compound, symmetry, method, "smallest vertical gap relative to the band gap Eg, both from DD-r2SCANH [eV]"
O8Sn3Zr, Cmmm, ML-DD-r2SCANH with spin-orbit coupling, 0.000
Br4NaTl, P212121, ML-DD-r2SCANH with spin-orbit coupling, 0.000
BrLa4O4Sb, P-1, ML-DD-r2SCANH with spin-orbit coupling, 0.050
MgB4Al6O16, C2, ML-DD-r2SCANH, 0.045
KLiO, P21/c, ML-DD-r2SCANH with spin-orbit coupling, 0.019
KMgZnAlS4, I-4, ML-DD-r2SCANH with spin-orbit coupling, 0.015
Ba2NaO6Tc, Fm-3m, ML-DD-r2SCANH with spin-orbit coupling, 0.032
O6TeY2, P321, ML-DD-r2SCANH with spin-orbit coupling, 0.057
ZnCrAsTe, Pca21, ML-DD-r2SCANH with spin-orbit coupling, 0.135
MgB2S4, I-4, ML-DD-r2SCANH with spin-orbit coupling, 0.013
Ag2CdPoS4, P1, ML-DD-r2SCANH with spin-orbit coupling, 0.115
Ba4BiOP, I4mm, ML-DD-r2SCANH with spin-orbit coupling, 0.009